Estimates, from a fitted model

ML-estimated band gap [electron volts]
RbYb0.25Er0.75O2: 4.24
Hg2Cl0.95Ag0.05O: 2.38
RbEr2Li3Te4.5Se0.5: 1.63
Ge0.9Si0.1Te: 0.69
Pb0.94Ca0.06Te0.6Se0.35S0.05: 0.39
NiPO2.6Se0.4: 3.25
Ba2Si0.8Ge0.2S4 [#62]: 3.60
Cl0.2Br0.8: 2.11